Source of all values: a machine-learned model estimating the named method's output, not calculations or measurements. Some random noise has been added.

Question: For Al-terminated Nb2AlC(0001) coated with Cu(111), with 6.7 atoms of nitrogen per square nanometre at the boundary (remark: this method has passed no lab check, and failed one on pairs that react), what is the relaxed work of adhesion in ML-predicted r²SCAN+rVV10? Answer: 1.3 J/m2.
Note that the ML-predicted r²SCAN+rVV10 relaxed separation work for RhSi(001) coated with W(110), with boron at 12.6 atoms per nm² at the boundary (remark: this method has passed no lab check, and failed one on pairs that react) is 2.8 J/m2.
Density functional theory with ML-predicted r²SCAN+rVV10 puts the work of separation for the Os(0001)-on-NiGe(111) interface carrying sulfur at 4.9 atoms per nm² (remark: this method has passed no lab check, and failed one on pairs that react) at 0.97 J/m2.
With exchange and correlation described by ML-predicted r²SCAN+rVV10, the work of separation for Au(111) on NbC(110) with hydrogen at 11.1 atoms per nm² where the two meet (remark: this method has passed no lab check, and failed one on pairs that react) is 1.4 J/m2.
